Estimates, from a fitted model

# ML-estimated maximum zone-centre phonon frequency [cm⁻¹]; ML-estimated elastic modulus [GPa]; ML-estimated bulk modulus B [gigapascals]
H4BrNO4 [I41/a] | 3500 16 13.2
Bi2Se2.7S0.3 [R-3m] | 200 52 42.9
K2SrNb0.08Ta1.92O7 | 840 160 103
Er2Te3MoO12 | 890 90 71
K3Be3MnI11 | 400 16 13.6
CaSn0.85Pd0.15O3 [Cmcm] | 750 210 168
Ba2NbGaO6 | 770 220 159
GdCo3C [Pm-3m] | 560 190 158
CoSbO3 | 690 160 118
Ba2GaFeO5 | 750 120 99
CaIr0.55Pt0.45O3 | 680 170 170
Eu2MgTeO6 | 710 150 113
Fe17O18 | 340 130 152
AuGaNd | 180 100 90
HoB | 670 150 96
La2CrFeO6 | 690 210 171
Cr3Bi3MoO11 | 760 170 120
GeP2 (germanium diphosphide) | 430 76 41.5
Cs3Tb10O4Cl21 | 500 42 34.5
NbCl2S | 460 44 26.3
Ba2ScFeO5 | 720 130 107
V3O | 510 240 220